orthorhombic Bi3AlSe6 (Cmc2_1), native Al interstitial
functional: ML-HSE06 hybrid DFT
remark: further charges may be stable
charge-state transition level (+1/0) referenced to the VBM: 1.50 eV

rhombohedral Y2Tl2Sb2Se2S7 (R-3), native Sb interstitial
functional: ML-r²SCAN+rVV10 with HSE06 band edges
remark: further charges may be stable
charge-state transition level (+1/0) referenced to the VBM: 1.27 eV

GaIn4P5 (Imm2), Cr on Ga's site
functional: ML-HSE06 hybrid DFT
remark: further charges may be stable
charge-state transition level (+1/0) referenced to the VBM: 0.15 eV

cubic WN2 (Fd-3m), vacancy on the N sublattice
functional: ML-r²SCAN with HSE06 band edges
remark: further charges may be stable
charge-state transition level (+1/0) referenced to the VBM: 1.37 eV

monoclinic Zn3O2S (Cc), native O interstitial
functional: ML-HSE06 hybrid DFT
remark: further charges may be stable
charge-state transition level (+1/0) referenced to the VBM: 0.52 eV

rhombohedral Pb2ZrTiO6 (R3m), H interstitial
functional: ML-HSE06 hybrid DFT
remark: further charges may be stable
charge-state transition level (+1/0) referenced to the VBM: 3.25 eV

orthorhombic K3AuSi4 (Pmmn), vacancy on the Si sublattice
functional: ML-r²SCAN with HSE06 band edges
remark: further charges may be stable
charge-state transition level (+1/0) referenced to the VBM: 0.48 eV

tetragonal AcCdPO (P4/nmm), H interstitial
functional: ML-HSE06 hybrid DFT
remark: further charges may be stable
charge-state transition level (+1/0) referenced to the VBM: 1.44 eV

orthorhombic BaLa2O4 (Cmc2_1), substitutional S impurity at the O site
functional: ML-r²SCAN+rVV10 with HSE06 band edges
remark: further charges may be stable
charge-state transition level (+1/0) referenced to the VBM: 1.05 eV

orthorhombic CdSr4Te4Se (Imm2), substitutional Mg impurity at the Sr site
functional: ML-HSE06 hybrid DFT
remark: further charges may be stable
charge-state transition level (+1/0) referenced to the VBM: 0.01 eV

tetragonal Li8P2Te (I4_1md), P antisite on the Te site
functional: ML-r²SCAN with HSE06 band edges
remark: further charges may be stable
charge-state transition level (+1/0) referenced to the VBM: 0.05 eV

monoclinic InAl4As5 (P2_1), substitutional Cr impurity at the As site
functional: ML-HSE06 hybrid DFT
remark: further charges may be stable
charge-state transition level (+1/0) referenced to the VBM: 0.25 eV

monoclinic Ga4GeO8 (C2/m), substitutional Br impurity at the O site
functional: ML-r²SCAN with HSE06 band edges
remark: further charges may be stable
charge-state transition level (+1/0) referenced to the VBM: 3.95 eV

cubic RhSbS (P2_13), vacancy on the S sublattice
functional: ML-HSE06 hybrid DFT
remark: further charges may be stable
charge-state transition level (+1/0) referenced to the VBM: 0.44 eV

trigonal SrCa2P2 (P-3m1), substitutional Ge impurity at the P site
functional: ML-HSE06 hybrid DFT
remark: further charges may be stable
charge-state transition level (+1/0) referenced to the VBM: 0.43 eV

monoclinic Sc2TiO5 (C2/c), Ti antisite on the Sc site
functional: ML-HSE06 hybrid DFT
remark: further charges may be stable
charge-state transition level (+1/0) referenced to the VBM: 3.89 eV

rhombohedral ScSiSe3 (R-3), substitutional F impurity at the Se site
functional: ML-HSE06 hybrid DFT
remark: further charges may be stable
charge-state transition level (+1/0) referenced to the VBM: 1.79 eV

monoclinic MgSnAsP (Cc), Sn antisite on the Mg site
functional: ML-HSE06 hybrid DFT
remark: further charges may be stable
charge-state transition level (+1/0) referenced to the VBM: 1.45 eV

Li2SrTiS4 (I-42m), Te on S's site
functional: ML-HSE06 hybrid DFT
remark: further charges may be stable
charge-state transition level (+1/0) referenced to the VBM: 0.54 eV

orthorhombic Zn2SiO4 (Pnma), substitutional N impurity at the O site
functional: ML-HSE06 hybrid DFT
remark: further charges may be stable
charge-state transition level (+1/0) referenced to the VBM: 0.38 eV

BaCu2O2 (I41/amd), Zn on Cu's site
functional: ML-r²SCAN with HSE06 band edges
remark: further charges may be stable
charge-state transition level (+1/0) referenced to the VBM: 2.08 eV

monoclinic Zr3O3N2 (Cm), vacancy on the N sublattice
functional: ML-r²SCAN with HSE06 band edges
remark: further charges may be stable
charge-state transition level (+1/0) referenced to the VBM: 3.65 eV

trigonal In2TeO6 (P321), substitutional F impurity at the O site
functional: ML-HSE06 hybrid DFT
remark: further charges may be stable
charge-state transition level (+1/0) referenced to the VBM: 3.09 eV

orthorhombic AlSiP3 (Pnma), substitutional C impurity at the P site
functional: ML-DD-RSH-CAM
remark: further charges may be stable
charge-state transition level (+1/0) referenced to the VBM: 0.01 eV